These calculated values have been blurred a little, so none is exact.

Approximate r²SCAN (VASP, relaxed) | P substituting for Si on the film side of the a-Ti0.50(Si,Ge)0.50/Si0.5Ge0.5 contact (site 3, coordinated to 3 Ti, 1 Ge and 2 Si, sample 17) | segregation energy from the bulk | about -0.9 eV
For S at film void site 3 (neighbors Ti ×3, Ge ×1, Si ×3) in a-Ti0.50(Si,Ge)0.50/Si0.5Ge0.5 contact stack sample #10, the segregation energy from the bulk expected from approximate HSE06 (VASP, unrelaxed) is 2.0 eV.
For In for Si in plane 2 (site 1, with 4 Si as neighbours) at a contact of amorphous Ti0.33Si0.67 on Si, sample 2, the segregation energy from the bulk expected from approximate HSE06 + SOC is -0.61 eV.
With approximate HSE06 + SOC, the segregation energy from the bulk for a-Ti0.50Si0.50/Si interface model 2 with In_Si in plane 4 (site 4, 4 Si in the first shell) is about -0.75 eV.
For the segregation energy from the bulk for substitutional B on Si site 1 (4 Si neighbors) in the film of the amorphous Ti0.33Si0.67/Si contact (sample 3), the approximate HSE06 + SOC value is -0.35 eV.
Within the approximate HSE06 + SOC approximation, the segregation energy from the bulk for a-Ni0.50Si0.50/Si interface model 3 with S_Si in plane 1 (site 1, 4 Si in the first shell) takes the value -1.7 eV.
For a system consisting of the In-for-Si substitution at plane 1, site 1 (4-fold coordinated by Si) in wide sample 4 of the a-Ti0.50Si0.50-on-Si contact, the approximate HSE06 (VASP, unrelaxed) segregation energy from the bulk is about -1.7 eV.
In this work, the segregation energy from the bulk for the Se-for-Si substitution in layer 4 of a-Ti0.50(Si,Ge)0.50/Si0.5Ge0.5 interface sample 13 (site 2, NN: 2 Ge + 2 Si) at the approximate HSE06 + SOC level is -1.48 eV.
Within the approximate HSE06 + SOC approximation, the segregation energy from the bulk for a-Ti0.50Si0.50/Si interface model 26 with B_Si in plane 4 (site 1, 4 Si in the first shell) takes the value about -1.2 eV.
